Estimates for ideal, clean interfaces

Crystal & Functional & Remark & Ideal work of separation [J/m^2] \\
\hline
ThIr$_{5}$(0001)/TaSi$_{2}$(0001) & ML-predicted r²SCAN+rVV10 & - & 5.8 \\
Fm-3m Rh(111) on Cmcm TiSi2(021) & ML-predicted r²SCAN+rVV10 & - & 4.6 \\
R3m MoS2(0001) on P-3m1 CaO2H2(0001) & ML-predicted r²SCAN+rVV10 & - & 0.3 \\
Pm-3m TbMg(100) on Fm-3m Ca(110) & ML-predicted r²SCAN+rVV10 & - & 1.5 \\
Sr$_{2}$SnS$_{4}$(010)/CsGeI$_{3}$(11-20) & ML-predicted r²SCAN+rVV10 & - & 0.3 \\
Zr$_{5}$Al$_{3}$C(10-10)/CuS$_{2}$(100) & ML-predicted r²SCAN+rVV10 & - & 4.3 \\
SrMg(110)/Pd(110) & ML-predicted r²SCAN+rVV10 & - & 3.3 \\
Ni$_{3}$Sn$_{4}$(100)/NaInS$_{2}$(10-14) & ML-predicted r²SCAN+rVV10 & this method failed a lab check: work of separation & 1.4 \\
Cd(0001) on Mo-ended Mo2B(001) (CuAl2 structure) & ML-predicted r²SCAN+rVV10 & this method has passed no lab check, and failed one on pairs that react & 2.7 \\
ScPO$_{4}$(100) (zircon structure)/Na(110) interface & ML-predicted r²SCAN+rVV10 & this method failed a lab check: a work of adhesion's change between two substrates & 0.7 \\
Ba$_{2}$Nb$_{5}$O$_{9}$(001)/FeAl$_{3}$Si$_{2}$(001) & ML-predicted r²SCAN+rVV10 & - & 2 \\
TbHg(110)/TiAl$_{3}$(112) & ML-predicted r²SCAN+rVV10 & - & 2.4 \\
Ag(100)/CaCrO$_{4}$(101) & ML-predicted r²SCAN+rVV10 & this method failed a lab check: work of separation & 0.6 \\
Ba$_{2}$BiSbO$_{6}$(01-12)/RbF(100) & ML-predicted r²SCAN+rVV10 & - & 0.5 \\
Na$_{2}$S(110)/GaS(0001) & ML-predicted r²SCAN+rVV10 & - & 0.3 \\
Pm-3m RbCaF3(110) on Pbam Bi2Al4O9(010) & ML-predicted r²SCAN+rVV10 & - & 0.3 \\
Pm-3n V3Sb(100) on I41/amd Mo2N(001) & ML-predicted r²SCAN+rVV10 & - & 3.7 \\
Pm-3m MgAu(110) on Cc Ga2Se3(010) & ML-predicted r²SCAN+rVV10 & this method failed a lab check: work of separation & 1 \\
SiTe$_{2}$(0001)/Ca$_{3}$AsN(100) & ML-predicted r²SCAN+rVV10 & this method failed a lab check: work of separation & 0.9 \\
Pnma PdGe(101) on P4/mmm FeNi(100) & ML-predicted r²SCAN+rVV10 & - & 3.5 \\
NiSb(0001)/AlB2-type YSi$_{2}$(10-10) & ML-predicted r²SCAN+rVV10 & - & 3.1 \\
P4/nmm BiOF(001) on Pnnm FeAs2(101) & ML-predicted r²SCAN+rVV10 & - & 0.5 \\
P-3m1 CaCd2Sb2(0001) on F-43m TiPtGe(110) & ML-predicted r²SCAN+rVV10 & - & 1.7 \\
La(001) on TaN(110) (rock salt structure) & ML-predicted r²SCAN+rVV10 & this method has passed no lab check, and failed one on pairs that react & 3.2 \\